ZrNiPtZn (I-4m2, no. 119) by ML-r2SCAN -> volume-normalized absorption cross section of a small nanosphere in water (700–1350 nm) 4.05 μm²/μm³